compound; method; remark; electron injection barrier [eV]
PdTe2–monolayer phosphorene interface; ML-r2SCAN+rVV10 with HSE06 band edges; this method failed a lab check; 0.79
Ru (0001)–monolayer WSSe (Se side down) interface; ML-r2SCAN+rVV10 with HSE06 band edges; this method failed a lab check; 0.98
Pd (100)–monolayer MoTe2 interface; ML-r2SCAN+rVV10 with HSE06 band edges; this method failed a lab check; 0.86
Pt (110)–monolayer phosphorene interface; ML-r2SCAN+rVV10 with HSE06 band edges; this method failed a lab check; 0.42
TiN (100)–monolayer HfSe2 interface; ML-r2SCAN+rVV10 with HSE06 band edges; this method failed a lab check; 0.14
Tl (10-10)–monolayer BiOCl interface; ML-r2SCAN+rVV10 with HSE06 band edges; this method failed a lab check; -0.38
Nb2CS2–monolayer WSSe (S side down) interface; ML-r2SCAN+rVV10 with HSE06 band edges; this method failed a lab check; 1.51
VS2–monolayer ZrS3 interface; ML-r2SCAN+rVV10 with HSE06 band edges; this method failed a lab check; 0.95
monolayer MoSSe (Se side down) on Ta2Se; ML-r2SCAN+rVV10 with HSE06 band edges; this method failed a lab check; 0.41
RhTe2–monolayer MoSSe (Se side down) interface; ML-r2SCAN+rVV10 with HSE06 band edges; this method failed a lab check; 1.19
Cd (10-10)–monolayer MoSSe (Se side down) interface; ML-r2SCAN+rVV10 with HSE06 band edges; this method failed a lab check; 0.68
TiS2–monolayer Bi2Te3 interface; ML-r2SCAN+rVV10 with HSE06 band edges; this method failed a lab check; 0.45
Sb (01-12)–monolayer ZrSe2 interface; ML-r2SCAN+rVV10 with HSE06 band edges; this method failed a lab check; 0.23
Pd (100)–monolayer Bi2Te3 interface; ML-r2SCAN+rVV10 with HSE06 band edges; this method failed a lab check; -0.38
TaSe2–monolayer BiOBr interface; ML-r2SCAN+rVV10 with HSE06 band edges; this method failed a lab check; 0.73
Y (10-10)–monolayer WSSe (Se side down) interface; ML-r2SCAN+rVV10 with HSE06 band edges; this method failed a lab check; 0.72
monolayer SnO on TaS2; ML-r2SCAN+rVV10 with HSE06 band edges; this method failed a lab check; 3.28
monolayer PdSe2 on Cu(110); ML-r2SCAN+rVV10 with HSE06 band edges; this method failed a lab check; 0.87
Ni (100)–monolayer SnS2 interface; ML-r2SCAN+rVV10 with HSE06 band edges; this method failed a lab check; 0.65
Ni (100)–monolayer α-In2Se3 (tetrahedral In down) interface; ML-r2SCAN+rVV10 with HSE06 band edges; this method failed a lab check; 0.23
Tl (10-10)–monolayer GaTe interface; ML-r2SCAN+rVV10 with HSE06 band edges; this method failed a lab check; 0.39
monolayer MoSi2N4 on Pb(110); ML-r2SCAN+rVV10 with HSE06 band edges; this method failed a lab check; 0.12
Ni (100)–monolayer InSe interface; ML-r2SCAN+rVV10 with HSE06 band edges; this method failed a lab check; 0.58
monolayer MoTe2 on TaS2; ML-r2SCAN+rVV10 with HSE06 band edges; this method failed a lab check; 1.43
Sn (101)–monolayer BiOI interface; ML-r2SCAN+rVV10 with HSE06 band edges; this method failed a lab check; -0.37
PdBi2–monolayer PdS2 interface; ML-r2SCAN+rVV10 with HSE06 band edges; this method failed a lab check; 0.40
PdTe2–monolayer GaSe interface; ML-r2SCAN+rVV10 with HSE06 band edges; this method failed a lab check; 1.32
As (0001)–monolayer PdSe2 interface; ML-r2SCAN+rVV10 with HSE06 band edges; this method failed a lab check; 0.87
NiSi2 (111)–monolayer α-In2Se3 (tetrahedral In down) interface; ML-r2SCAN+rVV10 with HSE06 band edges; this method failed a lab check; 0.51
Pd (111)–monolayer SnO interface; ML-r2SCAN+rVV10 with HSE06 band edges; this method failed a lab check; 1.89
monolayer MoTe2 on Nb2CS2; ML-r2SCAN+rVV10 with HSE06 band edges; this method failed a lab check; 1.39
monolayer PtSe2 on Fe(100); ML-r2SCAN+rVV10 with HSE06 band edges; this method failed a lab check; 1.17